Estimated by a model fitted to DFT

formula; case; functional; remark; transition level below conduction band (+1/0) [eV]
c-boron nitride; complex formed by substitutional Si on the B site and substitutional Li on the B site; surrogate HSE; shallow levels aren't counted; 5.3
corundum (aluminum oxide); complex formed by substitutional Zn on the Al site and substitutional Be on the Al site; ML-estimated HSE; shallow levels aren't counted; 7.35